At the ML-DFT (r2SCAN) level, orthorhombic NbW5Mo6 (space group #71) shows a reflectance (633 nm) of 58.2 %.
According to ML-DFT (r2SCAN), trigonal Zr2Rh3La (space group #164) has a reflectance (633 nm) of 48.9 %.
At the ML-DFT (r2SCAN) level, orthorhombic Y2AuTe (space group #63) shows a reflectance (633 nm) of 41.4 %.
At the ML-DFT (r2SCAN) level, trigonal Y8SiAs4O3 (space group #162) shows a reflectance (633 nm) of 29.3 %.
At the ML-DFT (r2SCAN) level, YHf2ZrN4 (space group P2/m) shows a reflectance (633 nm) of 92.2 %.
According to ML-DFT (r2SCAN), tetragonal Pt4Ge3Ga (space group #139) has a reflectance (633 nm) of 56.1 %.
At the ML-DFT (r2SCAN) level, cubic TaSn3Pd12 (space group #229) shows a reflectance (633 nm) of 65.1 %.
At the ML-DFT (r2SCAN) level, tetragonal O2RhPd2 (space group #139) shows a reflectance (633 nm) of 48.4 %.
At the ML-r²SCAN+rVV10 level, tetragonal LaScTeSe6 (space group #107) shows a reflectance (633 nm) of 41.2 %.
According to ML-DFT (r2SCAN), orthorhombic TiIr3Si2 (space group #26) has a reflectance (633 nm) of 51.9 %.
According to ML-DFT (r2SCAN), Ta3Ca4 (space group Immm) has a reflectance (633 nm) of 53.7 %.
According to ML-DFT (r2SCAN), tetragonal BaAg11 (space group #141) has a reflectance (633 nm) of 83.3 %.
According to ML-DFT (r2SCAN), orthorhombic Y7GeS5 (space group #63) has a reflectance (633 nm) of 56.7 %.
According to ML-DFT (r2SCAN), ZnNi8Ge2Pd4 (space group Immm) has a reflectance (633 nm) of 65.8 %.
At the ML-DFT (r2SCAN) level, AgLa2Ga6 (space group C2/m) shows a reflectance (633 nm) of 62.1 %.
According to ML-DFT (r2SCAN), Mn4Au (space group I4/m) has a reflectance (633 nm) of 49.6 %.
According to ML-DFT (r2SCAN), monoclinic Ti2V6Sb3AsC4 (space group #14) has a reflectance (633 nm) of 52.0 %.
According to ML-DFT (r2SCAN), hexagonal Ni2Rh3CoSb4 (space group #186) has a reflectance (633 nm) of 52.0 %.
At the ML-DFT (r2SCAN) level, DyPd2Ge (space group Pnma) shows a reflectance (633 nm) of 54.6 %.
According to ML-DFT (r2SCAN), tetragonal YPtScZn2 (space group #119) has a reflectance (633 nm) of 58.9 %.
According to ML-DFT (r2SCAN), Y2ZrAg2 (space group Immm) has a reflectance (633 nm) of 60.8 %.
At the ML-DFT (r2SCAN) level, Ba2PdPt3Al4 (space group P-4m2) shows a reflectance (633 nm) of 64.8 %.
According to ML-DFT (r2SCAN), Mg2Ta3Fe2As3S2 (space group Pm) has a reflectance (633 nm) of 43.8 %.
At the ML-DFT (r2SCAN) level, monoclinic Ca2Au2In3 (space group #12) shows a reflectance (633 nm) of 68.2 %.
At the ML-DFT (r2SCAN) level, tetragonal V2Pd9Bi (space group #123) shows a reflectance (633 nm) of 63.7 %.
According to ML-DFT (r2SCAN), tetragonal Au6GaSb (space group #123) has a reflectance (633 nm) of 72.8 %.
At the ML-DFT (r2SCAN) level, Sc18Te2P9S3 (space group Immm) shows a reflectance (633 nm) of 33.7 %.
According to ML-DFT (r2SCAN), Ba5Ta15Zn16Pt4 (space group P-1) has a reflectance (633 nm) of 54.7 %.
According to ML-DFT (r2SCAN), orthorhombic SrBa5 (space group #65) has a reflectance (633 nm) of 65.4 %.
According to ML-DFT (r2SCAN), cubic Zn6Ga3Si2NiRh3 (space group #198) has a reflectance (633 nm) of 55.6 %.
According to ML-DFT (r2SCAN), Ba8IrZn2 (space group C2/m) has a reflectance (633 nm) of 52.7 %.
At the ML-DFT (r2SCAN) level, trigonal Ho7Co6Si23 (space group #164) shows a reflectance (633 nm) of 54.3 %.